{"compound": "HfCaIrGa", "space_group": "No. 216", "system": "(110) face", "method": "ML-r²SCAN", "E_vac − EF [eV]": 3.2}
{"compound": "yttrium sesquioxide", "space_group": "No. 164", "system": "Mg_Y defect, defect formation energy minimized over growth conditions", "method": "ML-r²SCAN with HSE06 band edges", "remark": "further charges may be stable", "defect formation energy E^f for a mid-gap Fermi level [eV]": 0.0}